Learned estimates of DFT results for possibly hypothetical materials

Calculations on the trigonal CaCd₂P₂(0001)/cubic La₂Hf₂O₇(110) heterojunction with ML-r2SCAN+rVV10 with HSE06 band edges yield a band offset VBM(film) − VBM(substrate) of 3.2 eV.